Importantly, the ML-estimated elastic constant C12 of Cl2CsRb is 8.5 gigapascals.
HfC0.615N0.205 | ML-estimated second-order elastic constant C12 | 101 GPa